Sn₃Pd (space group Pnma, orthorhombic) | ML-r²SCAN | spectral reflectance R(λ) at 650 nm 71.4 %
V6MnGa5 (space group C2221) | ML-r²SCAN | paramagnetic Curie–Weiss temperature -1547 K
MnBa₂P₂ (space group Ibam, orthorhombic), evaluated at temperature T = 300 K | ML-r2SCAN+rVV10 | κ_lat (c axis) 3.23 W/m·K
Fe₈Ca (space group I4/mmm, tetragonal) | ML-r²SCAN | absorptive part ε_2 of the interband dielectric function averaged from 800 to 2500 nm 36.0